Approximate values from a learned model for real and hypothetical materials (not simulated directly).

Q: What does an ML model of a dielectric-dependent hybrid + SOC give for the β-(AlxGa1−x)2O3 (x = 0.625)/β-(AlxGa1−x)2O3 (x = 0.25) heterojunction on a (001) β-Al0.25In0.25Ga1.5O3 substrate (remark: this method failed a lab check)?
A: The electron barrier from the first layer into the second is -0.72 eV.

Q: What does ML-RPBE give for a (010)-oriented surface of ordered K0.25Rb1.75Cr4O13 (P-1, No. 2)?
A: The adsorption energy of C by RPBE is 4.29 eV.

Q: What does ML-r2SCAN+rVV10 with HSE06 band edges give for MoN(10-11)/SrCaGe(001) (remark: this method failed a lab check)?
A: The electron barrier is 0.50 eV.

Task: estimate the ML-r2SCAN meta-GGA result for Ca2InGaO5 (Cmc2_1, No. 36).
Answer: bulk modulus 119 GPa

Q: What does ML-r2SCAN meta-GGA give for KLaCa4S6 (R-3m, No. 166) (temperature: 300)?
A: The mean lattice thermal conductivity with one isotope of each element at 300 K by the Boltzmann equation in r2SCAN is 5.2 W/(m K).

Q: What does ML-r2SCAN meta-GGA give for a (001)-oriented surface of Zr6As4N2O3 (Pmma, No. 51)?
A: The surface energy is 0.46 J/m².

Q: What does ML-DD-RSH-CAM give for nitrogen incorporated on the oxygen sublattice in BaCd2Si2O7 (Pmn2_1, No. 31) (remark: further charges may be stable)?
A: The transition level above valence band (0/-1) is 3.68 eV.

Q: What does ML-r2SCAN meta-GGA give for V3W6Nb2 (C2/m, No. 12)?
A: The bulk modulus is 253 GPa.